At the ML-r²SCAN+rVV10 level, HgZrLa4Te5 in Pmma, #51 shows a D_calc of 7.04 g/cm³.
At the ML-r2SCAN meta-GGA level, Mn8ScThB8 in I41/acd, #142 shows an Im(ε) at 633 nm of 21.7.
At the ML-r²SCAN+rVV10 level, Ba2AgS3 in Immm shows a real relative permittivity (n² − k²) at 633 nm of 3.6.
According to ML-r²SCAN+rVV10, NH4LiSeO4 in Pna21, #33 has a D_calc of 2.60 g/cm³.
At the ML-r²SCAN+rVV10 level, hexagonal perovskite MgBa3Sb2O9 shows an energy of cohesion of 5.30 eV per atom.
At the ML-r2SCAN meta-GGA level, YZnO4 in P2/c, #13 shows a stiffness matrix element C33 of 195 GPa.
At the ML-r2SCAN meta-GGA level, OsY6O12 in P-1, #2 shows a D_calc of 5.99 g/cm³.
At the ML-r²SCAN+SOC level, CaZn2As3PN2 in Pmn21 shows a r2SCAN gap with SOC of 0.76 eV.
At the ML-r2SCAN meta-GGA level, MnW4V5 in P-62m, #189 shows a σ_abs/V for a small spherical nanoparticle in water at λ = 700–1350 nm of 4.03 μm²/μm³.
At the ML-r²SCAN+rVV10 level, a ZrB2(10-11)/InP(111)B junction shows an interface dipole (ID) of -0.83 eV.
According to ML-r2SCAN meta-GGA, Bi2PtNiZr2 in I-42d, #122 has a Debye temperature ΘD based on the mean phonon frequency ⟨ω⟩ of 264 K.
At the ML-r2SCAN meta-GGA level, Rh2YSr in Pmn21, #31 shows a stiffness matrix element C33 of 94 GPa.